Throughout this document, values are a machine-learned model's estimates of what the named functional would produce, not calculations or measurements. Some random noise has been added.

The ML-r2SCAN prediction for the segregation energy per atom (most stable interface position minus a position inside the semiconductor) of Ga substituting for Ge at the interface between Ni2Si (Co2Si type) and Ge(110) (remark: an idealized interface) is -0.3 eV.
What does ML-r2SCAN give for the interface segregation energy (referenced to the dopant inside the semiconductor, negative if the best interface site attracts it) of the CuAl/Si(111) heterointerface hosting an extra vanadium atom between lattice sites (remark: an idealized interface)? -2.45 eV.
For Ru at an interstitial site at the buried interface of RhGe-covered Ge(001) (remark: an idealized interface), the minimum segregation energy (interface minus semiconductor interior, at the most favourable site) expected from ML-r2SCAN is -2.76 eV.
Applied to the Ru_i defect in the interfacial region of ScB12/Si(001) (remark: an idealized interface), ML-r2SCAN gives the segregation energy (best interface site versus semiconductor bulk, negative values favour pile-up) as -1.9 eV.
Q: What is the ML-r2SCAN segregation energy per dopant atom for amorphous HfO2 on Si3Ge(001) with interstitial Nb at the interface (remark: an idealized interface; a learned potential made the glass)? A: -1.34 eV.
Our ML-r2SCAN estimate of the interface segregation energy for ScPt3 on Si(001) with a single Cl interstitial at the interface (remark: an idealized interface) is -2.83 eV.
The ML-r2SCAN data give the bulk-to-interface transfer energy (dopant energy at the best interface site minus that in the semiconductor) for one Ru atom in an interstitial position at the interface between Sc3Si5 (AlB2 type with ordered vacancies) and Ge(001) (remark: an idealized interface) as -3.3 eV.
The ML-r2SCAN functional places the segregation energy (minimum dopant energy over interface sites minus its energy within the semiconductor) for Bi at a site normally held by Si at the CaGe2/Si(111) interface (remark: an idealized interface) at -1.28 eV.
If you need the dopant segregation energy (positive if the dopant prefers the semiconductor interior to every interface site) for Sc at an interstitial site placed at the amorphous Al0.6Ti0.4O1.7-on-Si(001) interface (remark: an idealized interface; a learned potential made the glass), ML-r2SCAN gives -2.9 eV.
Note on the TiGa3 (relaxed from COD 1533859)/Si(001) heterointerface hosting the Te-on-Si substitution (remark: an idealized interface): bulk-to-interface transfer energy (dopant energy at the best interface site minus that in the semiconductor) with ML-r2SCAN is -1.97 eV.
The ML-r2SCAN solute segregation energy (energy with the dopant at its preferred interface site less that with it in the semiconductor) for one B atom in place of a host Ge atom at the interface between Sr and Ge(001) (remark: an idealized interface) is -0.5 eV.
The value we adopt for the ML-r2SCAN energy of segregation (dopant at the optimal interface site minus dopant in the semiconductor) of the Mo_i defect placed at the Eu-on-Ge(001) interface (remark: an idealized interface) is about -3.98 eV.
What does ML-r2SCAN give for the segregation energy per dopant atom of V3Ge (relaxed from COD 1538974) on Ge(110) with In on the Ge sublattice at the interface (remark: an idealized interface)? -0.9 eV.
The table lists the ML-r2SCAN segregation energy (minimum dopant energy over interface sites minus its energy within the semiconductor) for N at a site normally held by Si at the interface of CoSi on Si(110) (remark: an idealized interface) as -1.7 eV.
